Crystal, Functional, Remark, ⟨CN_cation⟩
melt-quenched amorphous (SrO)₀.₈₀₂(Ga₂O₃)₀.₁₉₈, ML-r²SCAN+rVV10, a learned potential made the glass, 5.38
melt-quenched amorphous Si₀.₆₂In₀.₃₈O₀.₇₂₄N₀.₇₂₄, ML-r²SCAN+rVV10, a learned potential made the glass, 4.58
melt-quenched amorphous (WO₃)₀.₇₄₂(Ta₂O₅)₀.₂₅₈, ML-r²SCAN+rVV10, a learned potential made the glass, 5.28
amorphous Zn55Si23S13Sn9 oxide, ML-r²SCAN+rVV10, a learned potential made the glass, 4.34
melt-quenched amorphous (SnO₂)₀.₈₉₅(In₂O₃)₀.₀₅₅(B₂O₃)₀.₀₅, ML-r²SCAN+rVV10, a learned potential made the glass, 5.72
melt-quenched amorphous Si₀.₅₃Al₀.₃₂La₀.₁₅O₁.₁₁₅N₀.₄₃₄, ML-r²SCAN+rVV10, a learned potential made the glass, 4.56
melt-quenched amorphous (SiO₂)₀.₅₆₁(GeO₂)₀.₄₁₈(La₂O₃)₀.₀₂, ML-r²SCAN+rVV10, a learned potential made the glass, 4.10
amorphous Al41Co33Zr16Ba10 oxide, ML-r²SCAN+rVV10, a learned potential made the glass, 5.15
melt-quenched amorphous Al₀.₅₂Si₀.₄₈O₀.₇₆₄N₀.₆₅₁, ML-r²SCAN+rVV10, a learned potential made the glass, 4.17
melt-quenched amorphous Te₀.₆₈Si₀.₁₁Ti₀.₁₁Al₀.₁O₀.₈₇₆N₀.₇₁₆, ML-r²SCAN+rVV10, a learned potential made the glass, 4.32
amorphous Si45Ge19Ti18Mo18 oxide, ML-r²SCAN+rVV10, a learned potential made the glass, 4.34
melt-quenched amorphous (SiO₂)₀.₈₈(GeO₂)₀.₁₂, ML-r²SCAN+rVV10, a learned potential made the glass, 4.01
amorphous Hf32Ti29Al27Sc12 oxide, ML-r²SCAN+rVV10, a learned potential made the glass, 5.70
amorphous Ti88Si12 oxynitride with 5% N, ML-r²SCAN+rVV10, a learned potential made the glass, 5.35
amorphous Mg48Ni30Zr15La7 oxynitride with 40% N, ML-r²SCAN+rVV10, a learned potential made the glass, 4.81
melt-quenched amorphous (In₂O₃)₀.₄₂₉(SiO₂)₀.₃₁₄(GeO₂)₀.₂₅₇, ML-r²SCAN+rVV10, a learned potential made the glass, 5.06